Estimated by a model fitted to DFT

crystal & theory & work of separation W_sep [J/m^2] \\
\hline
Cmcm CaAg(001) on P21/c MoO2(010) & estimated r2SCAN+rVV10 & 1.95 \\